Estimated by a model fitted to DFT

Hf (0001) on top of TiSi (001) was studied in ML-predicted r²SCAN+rVV10 (remark: this method has passed no lab check, and failed one on pairs that react), where its work of separation W_sep equals 3.4 J/m^2.
Within ML-predicted r²SCAN+rVV10, R-3m PdCoO2(0001) on Cmcm TiSi2(010) is found to have a work of separation W_sep of 5.28 J/m^2.
Within ML-predicted r²SCAN+rVV10, TiSi2 (001) (Fddd) deposited on tetragonal Ba2ZnN2 (001) (remark: this method failed a lab check: work of separation) is found to have a work of separation W_sep of 1.45 J/m^2.
Within ML-predicted r²SCAN+rVV10, Im-3m Ta(110) on P63/mmc Hf2S(0001) is found to have a work of separation W_sep of 4.17 J/m^2.
Within ML-predicted r²SCAN+rVV10, hexagonal PtSn (10-10) deposited on trigonal TiSe2 (0001) is found to have a work of separation W_sep of 0.61 J/m^2.
hexagonal Ti2AlC (0001) deposited on tetragonal NbPd3 (112) was studied in ML-predicted r²SCAN+rVV10, where its work of separation W_sep equals 4.57 J/m^2.
Within ML-predicted r²SCAN+rVV10, Zn (0001) on top of YB2 (10−11) (remark: this method has passed no lab check, and failed one on pairs that react) is found to have a work of separation W_sep of 2.06 J/m^2.
cubic YPt2 (111) deposited on cubic AgI (111)A was studied in ML-predicted r²SCAN+rVV10 (remark: this method failed a lab check: work of separation), where its work of separation W_sep equals 1.62 J/m^2.
Within ML-predicted r²SCAN+rVV10, tetragonal LaSF (001) deposited on TiO2 (100) (P4_2/mnm) is found to have a work of separation W_sep of 0.35 J/m^2.
hexagonal Zr (10-11) deposited on cubic ZrRh3 (110) was studied in ML-predicted r²SCAN+rVV10, where its work of separation W_sep equals 5.33 J/m^2.
Within ML-predicted r²SCAN+rVV10, F-43m AlSb(100) on Fm-3m SrS(100) is found to have a work of separation W_sep of 0.77 J/m^2.
orthorhombic TiB (001) deposited on cubic BN (110) was studied in ML-predicted r²SCAN+rVV10 (remark: this method failed a lab check: work of separation), where its work of separation W_sep equals 2.09 J/m^2.